{"compound": "glassy indium gallium tin oxide (Ga/(In+Ga+Sn) = 0.28, Sn/(In+Ga+Sn) = 0.27)", "method": "ML-r2SCAN+rVV10", "remark": "a learned potential made the glass", "Young's modulus [GPa]": 116}
{"compound": "Ba2Pt4GeAs3", "space_group": "P-4m2, No. 115", "method": "ML-r2SCAN", "predicted band gap [eV]": 0.00}